Estimated by a model fitted to DFT

compound & space group & system & theory & result \\
\hline
CaF2 & Fm-3m & Au migration by the interstitial mechanism, fluorite-type, charge +1 & ML-estimated r2SCAN & rate-limiting migration barrier 1.02 eV \\
SiGe & - & interstitial C atoms in charge state +2, ordered zinc-blende & ML-HSE06 & activation energy for migration 0.75 eV \\
CdTe & F-43m & vacancy-mediated C diffusion, zinc-blende, on Te's site, paired with a vacancy of Te, charge 0 & estimated r2SCAN & migration barrier 1.55 eV \\
SiO2 & P3221 & +5 state of mobile interstitial Nb, α-quartz & ML-HSE06 & migration barrier 1.18 eV \\
ZnS & - & Br on interstitial sites with charge +1, zinc-blende & ML-predicted r2SCAN & long-range migration barrier 0.63 eV \\
SiC & F-43m & Mg migration by the interstitial mechanism, 3C, charge 0 & surrogate HSE06 & migration barrier 1.81 eV \\
In0.5Ga0.5As, with In and Ga in alternate (001) planes (the real alloy is mostly random) & - & W_i [0] & ML-estimated r2SCAN & migration enthalpy 0.81 eV \\
MgO & - & interstitial Pt atom, q = +2, rock-salt & ML-r2SCAN & long-range migration barrier 1.29 eV \\
GeO2 & P42/mnm & calcium migration by the interstitial mechanism, rutile, charge +2 & estimated r2SCAN & migration barrier 0.43 eV \\
monoclinic ZrO2 & - & Cd atom at an interstitial site in the +2 charge state & ML-predicted r2SCAN & long-range migration barrier 2.4 eV \\
SnO & P4/nmm & As in interstitial configuration [+1], tetragonal & surrogate r2SCAN & diffusion barrier 0.92 eV \\
GaAs & F-43m & Ni interstitial carrying total charge +2, zinc-blende & estimated r2SCAN & migration barrier 0.58 eV \\
α-Al2O3 & - & As_O–V_O pair in charge state +1 & surrogate r2SCAN & energy barrier for diffusion (excluding formation) 2.78 eV \\
zircon, ZrSiO4 & - & N interstitial in the +1 charge state & surrogate r2SCAN & migration barrier 1.76 eV \\
Ga2O3 & C2/m & P on the O site paired with a O vacancy in charge state +1, β-phase & ML-r2SCAN & migration enthalpy 2.39 eV \\
GaP & - & interstitial As atom in charge state +2, zinc-blende & surrogate r2SCAN & migration energy 0.94 eV \\